Properties predicted by machine learning for possibly hypothetical materials

[ML-HSE06] MgZrTeO6 (P-31c): predicted electronic band gap = 4.63 eV
[ML-HSE06] Cs2MgZnSi6As10 (P-1, triclinic): predicted electronic band gap = 1.73 eV
[ML-HSE06] Sc3Ti8Ga2Si2Se17 (Pmc21, orthorhombic): predicted electronic band gap = 0.32 eV
[ML-HSE06] MnHCl3 (P-1, triclinic): predicted electronic band gap = 5.15 eV
[ML-HSE06] ScZrF6 (R-3m): predicted electronic band gap = 1.04 eV
[ML-HSE06] Bi2CdTiO6 (P1, triclinic): predicted electronic band gap = 3.64 eV
[ML-HSE06] Zn2GaV3O8 (R-3): predicted electronic band gap = 2.99 eV
[ML-HSE06] Ag3BO3 (R3c, rhombohedral): predicted electronic band gap = 1.96 eV
[ML-HSE06] NH4NiVO4·H2O (Pmn21, orthorhombic): predicted electronic band gap = 4.19 eV
[ML-DD-RSH-CAM with spin-orbit coupling] K2CdSiTe4 (I-42m, tetragonal): predicted electronic band gap = 2.04 eV
[ML-HSE06] LaGa3O3 (R3m): predicted electronic band gap = 0.09 eV
[ML-HSE06] Ti3WN6 (Pnma, orthorhombic): predicted electronic band gap = 1.33 eV
[ML-HSE06] ZnBeGeSiN4 (Pc, monoclinic): predicted electronic band gap = 5.08 eV
[ML-HSE06] CaPu(SO4)3 (R3c, rhombohedral): predicted electronic band gap = 3.18 eV
[ML-HSE06] Cu2BaUSe4 (Cm, monoclinic): predicted electronic band gap = 1.55 eV
[ML-HSE06] Gd3Lu3Ta2O14 (P1, triclinic): predicted electronic band gap = 5.39 eV